ML-r2SCAN meta-GGA predicts that the (001) face of Al6ZrFe (P4/mmm, tetragonal) has a surface energy of 1.48 J/m2.
ML-r2SCAN meta-GGA predicts that the (201) face of Pt3La2Pb (Pnma, orthorhombic) has a work function of 3.26 eV.